Estimated by a model fitted to DFT

{"compound": "corundum (Al2O3)", "system": "Sc(Al)-F(O) associate", "method": "estimated DFT-HSE06", "remark": "shallow levels aren't counted", "E(-/3-) - E_VBM [eV]": 7.59}